Estimates for ideal, clean interfaces

Q: What does ML-estimated r2SCAN+rVV10 give for tetragonal MoO₂ (100) on top of orthorhombic LaRhO₃ (110) (remark: this method failed a lab check: work of separation)?
A: The work of interfacial separation is 1.28 J/m2.

Task: estimate the ML-estimated r2SCAN+rVV10 result for tetragonal MoSi₂ (001) on top of L12 ThRh₃ (111).
Answer: work of interfacial separation 4.07 J/m2

Q: What does ML-estimated r2SCAN+rVV10 give for rhombohedral CuAlO₂ (011̄2) on top of tetragonal BaSrTi₂O₆ (110) [perovskite (100)]?
A: The work of interfacial separation is 1.67 J/m2.

Q: What does ML-estimated r2SCAN+rVV10 give for Tl (0001)/Y₂Si₂O₇ (111) (remark: this method failed a lab check: a work of adhesion's change between two substrates)?
A: The work of separation (WoS) is 0.49 J/m2.

Task: estimate the ML-estimated r2SCAN+rVV10 result for Co2Si-type Ni₂Ge (001) on top of A15 Nb₃Au (100).
Answer: work of interfacial separation 4.39 J/m2

Q: What does ML-estimated r2SCAN+rVV10 give for cubic LuS (100) on top of cubic KMgF₃ (110) (remark: this method failed a lab check: work of separation)?
A: The work of interfacial separation is 1.1 J/m2.

Q: What does ML-estimated r2SCAN+rVV10 give for hexagonal Tm (101̄1) on top of hexagonal ZrB₂ (101̄1)?
A: The work of interfacial separation is 3.21 J/m2.

Q: What does ML-estimated r2SCAN+rVV10 give for β-DyH₂ (111) on top of rhombohedral InSe (0001) (remark: this method failed a lab check: work of separation)?
A: The work of interfacial separation is 0.77 J/m2.

Task: estimate the ML-estimated r2SCAN+rVV10 result for Fm-3m Pd(100) on Cmcm CaSO4(010) (remark: this method failed a lab check: work of separation).
Answer: work of interfacial separation 0.46 J/m2

Task: estimate the ML-estimated r2SCAN+rVV10 result for tetragonal TiAl (101) on top of tetragonal CuAu (001).
Answer: work of interfacial separation 3.57 J/m2

Q: What does ML-estimated r2SCAN+rVV10 give for MgCu2-type YNi₂ (100) on top of rhombohedral BaSnF₆ (011̄2) (remark: this method failed a lab check: work of separation)?
A: The work of interfacial separation is 3.08 J/m2.

Task: estimate the ML-estimated r2SCAN+rVV10 result for tetragonal Pt₂Si (112) on top of Nowotny–Juza LiZnP (110) (remark: this method failed a lab check: work of separation).
Answer: work of interfacial separation 1.92 J/m2